| crystal | functional | remark | gravimetric density [g/cm^3] |
|---|---|---|---|
| amorphous zirconium-molybdenum-lead (81 at.% Zr, 13 at.% Mo and 6 at.% Pb) | ML-r2SCAN | a learned potential made the glass | 7.18 |
| melt-quenched amorphous germanium-sulfur (24 at.% Ge and 76 at.% S) | ML-r2SCAN+rVV10 | a learned potential made the glass | 2.47 |
| melt-quenched amorphous Al21Hf11Si4.8O63.2 | ML-r2SCAN+rVV10 | a learned potential made the glass | 5.29 |
| melt-quenched amorphous Ta13.8Hf11.9Al6.4O67.9 | ML-r2SCAN+rVV10 | a learned potential made the glass | 7.68 |